Estimated by a model fitted to DFT

[ML-r²SCAN+rVV10] film of matlockite-type BaHBr(001) on cubic PbTiO3(100): ideal work of separation = 0.4 J m⁻²
[ML-r²SCAN+rVV10] film of delafossite PtCoO2(0001) on trigonal CaMg2Sb2(0001) (remark: this method failed a lab check: work of separation): ideal work of separation = 2.9 J m⁻²
[ML-r²SCAN+rVV10] film of bcc Cs(110) on orthorhombic perovskite GdGaO3(100) (remark: this method failed a lab check: work of separation): ideal work of separation = 0.8 J m⁻²
[ML-r²SCAN+rVV10] film of cubic Laves phase MgCu2(110) on rhombohedral CuAlO2(01-12) (remark: this method failed a lab check: work of separation): ideal work of separation = 1.2 J m⁻²
[ML-r²SCAN+rVV10] film of cubic BaMoO3(100) on TiSi2(010) [Fddd]: ideal work of separation = 2.4 J m⁻²
[ML-r²SCAN+rVV10] film of simple cubic Po(100) on full-Heusler Co2MnSn(100): ideal work of separation = 2.3 J m⁻²
[ML-r²SCAN+rVV10] Pm-3m SrTl(100) on Im-3m Nb(110): ideal work of separation = 2.3 J m⁻²
[ML-r²SCAN+rVV10] Al3Sc(111) on CaMoO4(112) (scheelite structure) (remark: this method failed a lab check: a work of adhesion's change between two substrates): ideal work of separation = 0.9 J m⁻²
[ML-r²SCAN+rVV10] film of cubic FeNi3(100) on cubic LaSn3(100): ideal work of separation = 3.3 J m⁻²
[ML-r²SCAN+rVV10] NiAl(110)/TaN-ended Ta2N(11−21) (ε-Fe2N structure) stack (remark: this method has passed no lab check, and failed one on pairs that react): ideal work of separation = 3.4 J m⁻²
[ML-r²SCAN+rVV10] In(101) on PbWO4(001) (scheelite structure) (remark: this method failed a lab check: a work of adhesion's change between two substrates): ideal work of separation = 0.5 J m⁻²
[ML-r²SCAN+rVV10] film of cubic RuAl(100) on tetragonal Nb3B2(110): ideal work of separation = 6 J m⁻²
[ML-r²SCAN+rVV10] Cmcm ScGe(010) on Pm-3m ThTe(110): ideal work of separation = 1.7 J m⁻²
[ML-r²SCAN+rVV10] film of hexagonal TaSi2(10-10) on hexagonal Ru(10-10): ideal work of separation = 4.8 J m⁻²
[ML-r²SCAN+rVV10] film of B2 TmTl(110) on cubic CsPbBr3(110) (remark: this method failed a lab check: work of separation): ideal work of separation = 1 J m⁻²
[ML-r²SCAN+rVV10] Im-3 IrSb3(110) on Pa-3 MgSe2(110): ideal work of separation = 1.4 J m⁻²